Surrogate-model predictions

4H-silicon carbide (space group #186), Sc_i diffusion, singly positive | estimated r2SCAN | migration barrier: 2.68 eV
tetragonal zirconia (space group #137), Sn_i diffusion, doubly positive | ML-predicted HSE06 | migration barrier: 1.78 eV